Machine-learning estimates, not calculations

With surrogate r²SCAN+rVV10, we obtain for Ti3Al(10-10) (P6_3/mmc) grown on TiGa3(101) (I4/mmm) a work of separation of 3.78 J/m².
With surrogate r²SCAN+rVV10, we obtain for GaN(111)A (F-43m) grown on AlInN2(010) (Pmc2_1) [wurtzite (10-10)] a work of separation of 2.88 J/m².
With surrogate r²SCAN+rVV10, we obtain for ZrO2(110) (P2_1/c) grown on FeF2(101) (P4_2/mnm) a work of separation of 1.31 J/m².
With surrogate r²SCAN+rVV10, we obtain for Tm2O2S(0001) (P-3m1) grown on GaSe(0001) (P6_3/mmc) a work of separation of 0.44 J/m².
Calculations on BaNb4O6(001) (P4/mmm) grown on BaZrO3(100) (Pm-3m) with surrogate r²SCAN+rVV10 (remark: this method failed a lab check: work of separation) yield a work of separation of 2.65 J/m².
With surrogate r²SCAN+rVV10, we obtain for TiC(100) (Fm-3m) grown on MgPd(111) (Pm-3m) a work of separation of 2.09 J/m².
Calculations on BaPd(010) (Cmcm) grown on Ag(111) (Fm-3m) with surrogate r²SCAN+rVV10 yield a work of separation of 1.2 J/m².
Calculations on Ir(100) (Fm-3m) grown on PbTiO3(110) (Pm-3m) with surrogate r²SCAN+rVV10 (remark: this method failed a lab check: work of separation) yield a work of separation of 2.07 J/m².
Calculations on P213 PdGa(100) on Fm-3m Ir(111) with surrogate r²SCAN+rVV10 yield a work of separation of 3.53 J/m².
Calculations on Fe(110) (Im-3m) grown on BaAg2(011) (Imma) with surrogate r²SCAN+rVV10 yield a work of separation of 1.89 J/m².
Calculations on Nb2Se(001) (C2/m) grown on SrHg(100) (Pm-3m) with surrogate r²SCAN+rVV10 yield a work of separation of 1.28 J/m².
With surrogate r²SCAN+rVV10, we obtain for W5Si3(110) (I4/mcm) grown on SrWO4(112) (I4_1/a) (remark: this method failed a lab check: work of separation) a work of separation of 1.21 J/m².
With surrogate r²SCAN+rVV10, we obtain for Na(110) (Im-3m) grown on MnO2(100) (P4_2/mnm) (remark: this method failed a lab check: work of separation) a work of separation of 1.76 J/m².
With surrogate r²SCAN+rVV10, we obtain for I4/mcm Ta5Si3(110) on I-42d SiO2(001) (remark: this method failed a lab check: work of separation) a work of separation of 2.73 J/m².
With surrogate r²SCAN+rVV10, we obtain for SrTe(100) (Fm-3m) grown on BAsO4(100) (I-4) a work of separation of 0.41 J/m².
With surrogate r²SCAN+rVV10, we obtain for R-3m B6P(0001) on P63/mmc MgMoN2(0001) a work of separation of 2.1 J/m².
Calculations on CrB(010) (Cmcm) grown on TiB2(10-12) (P6/mmm) with surrogate r²SCAN+rVV10 yield a work of separation of 4.35 J/m².
Calculations on R-3m SrSn2As2(0001) on P-3m1 ZrS2(0001) with surrogate r²SCAN+rVV10 (remark: this method failed a lab check: work of separation) yield a work of separation of 0.35 J/m².
Calculations on P63/mmc Cr2AlC(0001) on Pm-3m AuZn(111) with surrogate r²SCAN+rVV10 yield a work of separation of 3.45 J/m².
With surrogate r²SCAN+rVV10, we obtain for Ta2C(0001) (P-3m1) grown on ZrW2(110) (Fd-3m) a work of separation of 4.95 J/m².
Calculations on La3TaO7(110) (Cmcm) grown on Ag2BaSnS4(010) (I222) with surrogate r²SCAN+rVV10 yield a work of separation of 0.99 J/m².
Calculations on NiSi2(110) (Fm-3m) grown on Hf(0001) (P6_3/mmc) with surrogate r²SCAN+rVV10 yield a work of separation of 3.82 J/m².
With surrogate r²SCAN+rVV10, we obtain for TiSe(10-10) (P6_3/mmc) grown on KI(100) (Fm-3m) (remark: this method failed a lab check: work of separation) a work of separation of 0.27 J/m².
Calculations on InN(11-20) (P6_3mc) grown on Na3AgO2(110) (Ibam) with surrogate r²SCAN+rVV10 yield a work of separation of 1.3 J/m².
Calculations on V5Si3(110) (I4/mcm) grown on GeS(100) (Pnma) with surrogate r²SCAN+rVV10 (remark: this method failed a lab check: work of separation) yield a work of separation of 2.57 J/m².
With surrogate r²SCAN+rVV10, we obtain for ScRh3(100) (Pm-3m) grown on KTaO3(100) (Pm-3m) (remark: this method failed a lab check: work of separation) a work of separation of 0.94 J/m².
With surrogate r²SCAN+rVV10, we obtain for Cmce CoGe2(111) on Pnnm InS(100) (remark: this method failed a lab check: work of separation) a work of separation of 0.7 J/m².
Calculations on Ta3Al2C(110) (P4_132) grown on LiZnN(110) (F-43m) with surrogate r²SCAN+rVV10 (remark: this method failed a lab check: work of separation) yield a work of separation of 2.92 J/m².
Calculations on AlSb(110) (F-43m) grown on CdZnTe2(100) (P-4m2) [zincblende (110)] with surrogate r²SCAN+rVV10 yield a work of separation of 1.13 J/m².
With surrogate r²SCAN+rVV10, we obtain for CaF2(110) (Fm-3m) grown on BaAu2O4(112) (I4_1/a) a work of separation of 0.92 J/m².
With surrogate r²SCAN+rVV10, we obtain for the LiF(110)/Sn(100) interface (remark: this method failed a lab check: a work of adhesion's change between two substrates) a work of separation of 0.33 J/m².
With surrogate r²SCAN+rVV10, we obtain for the α-silicon nitride-type Si3N4(10−10)/Ir(111) interface (remark: this method failed its lab check) a work of separation of 2.59 J/m².